1. Si$_{4}$Ni$_{4}$Ge$_{4}$PdPt$_{3}$ (R$\bar{3}$, no. 148): ML-r2SCAN ε$_{2}$ at 0.5 eV excluding the intraband (Drude) term 41.9
2. Ga12In (I4/mmm): ML-r2SCAN ε$_{2}$ at 0.5 eV excluding the intraband (Drude) term 232
3. intermetallic Ca$_{2}$YPt$_{4}$Sn$_{3}$ (P$\bar{4}$m2, no. 115): ML-r2SCAN ε$_{2}$ at 0.5 eV excluding the intraband (Drude) term 74
4. intermetallic TiAu$_{6}$Ag$_{2}$ (C2/m, no. 12): ML-r2SCAN ε$_{2}$ at 0.5 eV excluding the intraband (Drude) term 69
5. LaNiGeN (P4/nmm, no. 129): ML-r2SCAN ε$_{2}$ at 0.5 eV excluding the intraband (Drude) term 17.1
6. Th3GePt2In3 (P-62m): ML-r2SCAN ε$_{2}$ at 0.5 eV excluding the intraband (Drude) term 42.8
7. HfRhPt4 (C2/m): ML-r2SCAN ε$_{2}$ at 0.5 eV excluding the intraband (Drude) term 105
8. Ce3Ge3Pd5PtPb3 (Pmmn): ML-r2SCAN ε$_{2}$ at 0.5 eV excluding the intraband (Drude) term 76
9. Ba$_{2}$Co$_{3}$Si$_{4}$Sn (P$\bar{4}$m2, no. 115): ML-r2SCAN ε$_{2}$ at 0.5 eV excluding the intraband (Drude) term 44.8
10. Li$_{2}$Hf$_{2}$Al$_{2}$Cu$_{5}$Pd$_{4}$ (P$\bar{6}$m2, no. 187): ML-r2SCAN ε$_{2}$ at 0.5 eV excluding the intraband (Drude) term 102
11. Nd3Ru2Ge2 (Pbcm): ML-r2SCAN ε$_{2}$ at 0.5 eV excluding the intraband (Drude) term 50
12. Ni$_{9}$Cu$_{3}$B$_{5}$ (nickel copper boride) (P$\bar{6}$2m, no. 189): ML-r2SCAN ε$_{2}$ at 0.5 eV excluding the intraband (Drude) term 79
13. intermetallic Ra$_{2}$Mg$_{32}$In$_{3}$ (I4cm, no. 108): ML-r2SCAN ε$_{2}$ at 0.5 eV excluding the intraband (Drude) term 158
14. intermetallic ScPd$_{6}$Mn (Fm$\bar{3}$m, no. 225): ML-r2SCAN ε$_{2}$ at 0.5 eV excluding the intraband (Drude) term 60
15. intermetallic MgPt$_{6}$In (P4/mmm, no. 123): ML-r2SCAN ε$_{2}$ at 0.5 eV excluding the intraband (Drude) term 41.4
16. Sr$_{2}$PtSbB (P4/mmm, no. 123): ML-r2SCAN+rVV10 ε$_{2}$ at 0.5 eV excluding the intraband (Drude) term 5.3
17. intermetallic Ni$_{6}$Ag$_{5}$ (C2/m, no. 12): ML-r2SCAN ε$_{2}$ at 0.5 eV excluding the intraband (Drude) term 96
18. intermetallic WMgPt$_{3}$ (C2/c, no. 15): ML-r2SCAN ε$_{2}$ at 0.5 eV excluding the intraband (Drude) term 60
19. intermetallic La$_{3}$MnGa$_{2}$ (P4/mmm, no. 123): ML-r2SCAN ε$_{2}$ at 0.5 eV excluding the intraband (Drude) term 50
20. La$_{3}$Al$_{8}$In$_{8}$C$_{10}$ (lanthanum aluminum indium carbide) (P$\bar{3}$m1, no. 164): ML-r2SCAN ε$_{2}$ at 0.5 eV excluding the intraband (Drude) term 18.4
21. Mg3Mo2 (I4/mmm): ML-r2SCAN ε$_{2}$ at 0.5 eV excluding the intraband (Drude) term 27.6
22. intermetallic Ir$_{2}$CrZn (P4/mmm, no. 123): ML-r2SCAN ε$_{2}$ at 0.5 eV excluding the intraband (Drude) term 52
23. Sc2Pd4NiSn (R-3m): ML-r2SCAN ε$_{2}$ at 0.5 eV excluding the intraband (Drude) term 76
24. Al3Si2Sn12Ge8 (P42/mmc): ML-r2SCAN ε$_{2}$ at 0.5 eV excluding the intraband (Drude) term 19.8